ML-HSE06+D3 gives CdBe4S5 (space group P3m1) an estimated band gap of 2.99 eV.
ML-HSE06 hybrid DFT predicts that higher manganese silicide Mn4Si7 has an estimated band gap of 1.33 eV.
ML-HSE06 hybrid DFT gives B5PS (space group #186) an estimated band gap of 2.83 eV.
ML-HSE06 hybrid DFT gives RbNaSmNbO5 (space group #129) (remark: 4f levels left out) an estimated band gap of 4.81 eV.
ML-HSE06 hybrid DFT predicts that Mg2Te5N8 (space group #4) has an estimated band gap of 2.12 eV.
ML-HSE06 hybrid DFT gives C13H10ClN3O3 (space group P-1) an estimated band gap of 3.11 eV.
ML-HSE06 hybrid DFT predicts that Ca12H12N2Rh2S2Zn (space group Fdd2) has an estimated band gap of 1.65 eV.
ML-HSE06 hybrid DFT gives P12H8N3 (space group #2) an estimated band gap of 2.63 eV.